Machine-learning estimates, not calculations

[ML-predicted r2SCAN+rVV10] orthorhombic ZrSi(001)/cubic PrB6(111) interface: work of interfacial separation = 1.99 J/m^2